Machine-learned estimates follow: all values approximate what the named method would give, and none is a calculation or measurement. Some random noise has been added.

The surrogate r2SCAN+rVV10 prediction for the relaxed work of separation of a film of Sb(0001) on Nb-ended aluminium diboride-type NbB2(0001) with an amount of Mn equivalent to 1.29 ML at the interface (remark: this method has passed no lab check, and failed one on pairs that react) is about 3.2 J/m2.
System: the Pt(001)-on-Pd-ended PdCoO2(0001) (delafossite structure) interface carrying N at an areal density of 3.6 nm^-2 (remark: this method has passed no lab check, and failed one on pairs that react); functional: surrogate r2SCAN+rVV10; film-substrate work of separation (including relaxation, with the impurity remaining on the surface where it is more stable): 3.8 J/m².
When a film of Bi(0001) on MgO(001) (rock salt structure) with an amount of O equivalent to 0.67 ML at the interface (remark: not checked against measurements) is treated with surrogate r2SCAN, the work of separation is 0.2 J/m2.
The value we adopt for the surrogate r2SCAN relaxed separation energy per unit area of W(110) on TaN(10-10) (tungsten carbide structure) with 14.2 P atoms per square nanometre where the two meet (remark: not checked against measurements) is 0.2 J/m2.
